Surrogate-model predictions

monoclinic HfO$_2$, H$_{i}$–B$_{Hf}$ center
functional: estimated DFT-HSE06
binding energy (positive if they attract) (B_Hf(-2) + H_i(-1) → B_Hf–H_i(-3)): 0.69 eV

cubic Sc$_2$O$_3$ (Ia$\bar{3}$), Ni$_{i}$–Li$_{Sc}$ center
functional: ML-estimated DFT-HSE06
remark: shallow levels aren't counted
transition level above valence band (+2/+1): 0.51 eV

hexagonal La$_2$O$_3$ (P$\bar{3}$m1), Si$_{La}$–Be$_{La}$ center
functional: ML-DFT-HSE06
binding energy (positive if they attract) (Be_La(-2) + Si_La(-1) → Be_La–Si_La(-3)): 0.47 eV

zincblende GaAs (F$\bar{4}$3m), Na$_{i}$–Vac$_{Ga}$ center
functional: surrogate DFT-HSE06
binding energy (positive if they attract) (v_Ga(-2) + Na_i(+1) → v_Ga–Na_i(-1)): 1 eV

hafnon (HfSiO$_4$), Si$_{Hf}$–Al$_{Hf}$ center
functional: ML-estimated DFT-HSE06
remark: shallow levels aren't counted
transition level above valence band (0/-1): 1.13 eV

wurtzite AlN (P63mc), Sb on Al's site next to a vacancy of Al
functional: surrogate DFT-HSE06
remark: shallow levels aren't counted
transition level above valence band (+2/+1): 0.82 eV

Si (Fd-3m), W migration by the vacancy mechanism, diamond-cubic, on Si's site, paired with a vacancy of Si, charge +1
functional: ML-estimated DFT-HSE06
migration barrier: 2.13 eV

wurtzite GaN, Ag$_{i}$ migration, +1 charge state
functional: estimated DFT-r2SCAN
migration barrier: 0.79 eV

Y2O3 (Ia-3), W migration by the vacancy mechanism, bixbyite, on Y's site, paired with a vacancy of Y, charge 0
functional: surrogate DFT-r2SCAN
migration barrier: 3.34 eV

α-quartz SiO$_2$ (P3$_2$21), Se$_{O}$–Al$_{Si}$ center
functional: ML-predicted DFT-HSE06
binding energy (positive if they attract) (between neutral defects): 2.06 eV

Y3Al5O12 (Ia-3d), Co migration by the interstitial mechanism, garnet, charge +1
functional: surrogate DFT-r2SCAN
migration barrier: 0.64 eV

ordered Hf$_{0.5}$Zr$_{0.5}$O$_2$ (Pc), N$_{O}$–Ge$_{Hf}$ center, ordered arrangement of the alloy atoms
functional: surrogate DFT-HSE06
binding energy (positive if they attract) (Ge_Hf(0) + N_O(+3) → Ge_Hf–N_O(+3)): 1.7 eV

cubic diamond (C), Re$_{C}$–N$_{C}$ center
functional: estimated DFT-HSE06
remark: shallow levels aren't counted
transition level above valence band (0/-1): 4.91 eV

tetragonal ZrO$_2$, Nb$_{i}$ migration, +5 charge state
functional: ML-predicted DFT-r2SCAN
migration barrier: 2.81 eV

4H-SiC, S$_{C}$–As$_{Si}$ center
functional: ML-predicted DFT-HSE06
remark: shallow levels aren't counted
transition level above valence band (+2/+1): 1.52 eV

rocksalt MgO, N$_{i}$–Be$_{i}$ center
functional: estimated DFT-HSE06
remark: shallow levels aren't counted
transition level above valence band (+2/+1): 1.54 eV

zinc(II) selenide, defect pair of boron incorporated on the zinc sublattice and a sodium interstitial defect
functional: estimated DFT-HSE06
binding energy (positive if they attract) (B_Zn(+1) + Na_i(+1) → B_Zn–Na_i(+2)): -0.27 eV

zincblende InP (F$\bar{4}$3m), H$_{i}$–Fe$_{i}$ center
functional: ML-predicted DFT-HSE06
binding energy (positive if they attract) (Fermi level at the valence band's top): -0.35 eV

zircon-type ZrSiO$_4$, C$_{i}$–B$_{Si}$ center
functional: estimated DFT-HSE06
binding energy (positive if they attract) (B_Si(-1) + C_i(-2) → B_Si–C_i(-3)): -0.49 eV

rutile TiO2 (P42/mnm), Fe on Ti's site next to interstitial Cu
functional: surrogate DFT-HSE06
remark: shallow levels aren't counted
transition level above valence band (+3/+2): 0.49 eV

fluorite CaF$_2$, H$_{i}$–Si$_{F}$ center
functional: ML-DFT-HSE06
remark: shallow levels aren't counted
transition level above valence band (+6/+4): 2.52 eV

sinoite (Si$_2$N$_2$O), Sc$_{Si}$–Ba$_{Si}$ center
functional: estimated DFT-HSE06
remark: shallow levels aren't counted
transition level above valence band (+1/0): 0.49 eV

α-Al2O3 (R-3c), Ca on Al's site next to Sn on Al's site
functional: ML-estimated DFT-HSE06
binding energy (positive if they attract) (Ca_Al(-1) + Sn_Al(+1) → Ca_Al–Sn_Al(0)): 0.62 eV

rutile GeO$_2$, H$_{i}$–Co$_{i}$ center
functional: estimated DFT-HSE06
remark: shallow levels aren't counted
transition level above valence band (+2/0): 3.59 eV